Machine-learning estimates, not calculations

zinc(II) selenide, Cu at an interstitial site paired with a Se monovacancy by ML-predicted hybrid DFT (HSE06) (remark: shallow levels aren't counted) => transition level above valence band (+3/+1) 0.65 eV
molybdenite (molybdenum disulphide) in P6_3/mmc, interstitial S paired with a Fe dopant on a Mo site by surrogate hybrid DFT (HSE06) => binding energy (positive if they attract) (Fermi level at mid-gap) 0.41 eV
zinc-blende Si0.5Ge0.5, K at an interstitial site paired with a Ga dopant on a Si site, ordered alloy structure by estimated hybrid DFT (HSE06) => binding energy (positive if they attract) (Fermi level at the valence band's top) 0.45 eV
monoclinic zirconium dioxide, B dopant on a Zr site paired with a B dopant on a Zr site by ML-hybrid DFT (HSE06) => binding energy (positive if they attract) (B_Zr(-2) + B_Zr(-2) → B_Zr–B_Zr(-4)) 0.58 eV
gallium(III) arsenide, Li dopant on a Ga site paired with a Be dopant on a Ga site by ML-predicted hybrid DFT (HSE06) (remark: shallow levels aren't counted) => transition level above valence band (-2/-3) 0.72 eV
yttrium trifluoride in Pnma, interstitial Pt (Pt_i) diffusion, orthorhombic, 2+ charge state by estimated hybrid DFT (HSE06) => migration barrier 2 eV
monoclinic HfO2 in P21/c, vacancy of O next to interstitial vanadium (V, which isn't a vacancy) by ML-hybrid DFT (HSE06) => binding energy (positive if they attract) (Fermi level at the host's own trapped hole's level) -0.99 eV
alpha-quartz silicon dioxide, Cr at an interstitial site paired with a P dopant on a Si site by ML-hybrid DFT (HSE06) => binding energy (positive if they attract) (between neutral defects) 1.94 eV
boron arsenide in F-43m, interstitial Cu (Cu_i) diffusion, zinc-blende, neutral charge state by ML-estimated DFT (r2SCAN) => migration barrier 1 eV
magnesia, vacancy-mediated Nb diffusion on the Mg sublattice, 1+ charge state by ML-predicted DFT (r2SCAN) => migration barrier 3.52 eV
aluminum nitride, Si dopant on an Al site paired with a Mn dopant on an Al site by estimated hybrid DFT (HSE06) => binding energy (positive if they attract) (between neutral defects) 3.98 eV
monoclinic gallium(III) oxide, Ga monovacancy paired with a Ta dopant on a Ga site by estimated hybrid DFT (HSE06) => binding energy (positive if they attract) (Ta_Ga(+2) + v_Ga(-1) → Ta_Ga–v_Ga(+1)) 1.4 eV
zinc-blende ZnS, Sr dopant on a Zn site paired with a Hf dopant on a Zn site by ML-predicted hybrid DFT (HSE06) => binding energy (positive if they attract) (between neutral defects) 0.16 eV
diamond (carbon), Mn at an interstitial site paired with an As substitutional by ML-hybrid DFT (HSE06) => binding energy (positive if they attract) (As_C(+1) + Mn_i(+1) → As_C–Mn_i(+2)) -0.65 eV
wurtzite BeO in P63mc, Ca on Be's site next to N on O's site by surrogate hybrid DFT (HSE06) (remark: shallow levels aren't counted) => transition level above valence band (+2/+1) 0.8 eV
gallium(III) nitride, Ca dopant on a Ga site paired with an As dopant on a Ga site by ML-hybrid DFT (HSE06) (remark: shallow levels aren't counted) => transition level below conduction band (+1/-1) 0.26 eV
2H-tungsten diselenide in P6_3/mmc, W monovacancy paired with a Ba dopant on a W site by estimated hybrid DFT (HSE06) (remark: shallow levels aren't counted) => transition level above valence band (0/-1) 0.67 eV
CuAu-type In0.5Ga0.5As, O at an interstitial site paired with Co at an interstitial site, ordered alloy structure by surrogate hybrid DFT (HSE06) => binding energy (positive if they attract) (Fermi level at mid-gap) 0.3 eV
aluminum arsenide, Si dopant on an Al site paired with a S dopant on an As site by ML-estimated hybrid DFT (HSE06) (remark: shallow levels aren't counted) => transition level above valence band (+2/+1) 1.6 eV
4H-silicon carbide, Sc dopant on a Si site paired with a Cl dopant on a C site by ML-hybrid DFT (HSE06) (remark: shallow levels aren't counted) => transition level above valence band (+1/0) 2.6 eV
ceria (cerium dioxide) in Fm-3m, Sc dopant on a Ce site paired with a Na dopant on a Ce site by estimated hybrid DFT (HSE06) => binding energy (positive if they attract) (Na_Ce(-1) + Sc_Ce(-1) → Na_Ce–Sc_Ce(-2)) 0.59 eV
rutile germania, Se dopant on an O site paired with a Sb dopant on a Ge site by ML-hybrid DFT (HSE06) (remark: shallow levels aren't counted) => transition level above valence band (+3/+2) 0.4 eV
scandia in Ia-3, interstitial Mo (Mo_i) diffusion, bixbyite, 2+ charge state by ML-hybrid DFT (HSE06) => migration barrier 2.19 eV
bixbyite indium(III) oxide, N at an interstitial site paired with a Hf dopant on an In site by estimated hybrid DFT (HSE06) => binding energy (positive if they attract) (Fermi level at the host's own trapped hole's level) -0.85 eV